Ir$_{3}$Pa$_{2}$Re (P2/c) / ML-r2SCAN, from the Fermi surface / average plasma frequency ω$_{p}$: 2.99 eV